orthorhombic Sc3PtIn2 (space group Cmmm); ML-r2SCAN; estimated band-gap energy: 0.00 eV
triclinic Lu15UW7SbO48 (space group P1); ML-HSE06; estimated band-gap energy: 2.38 eV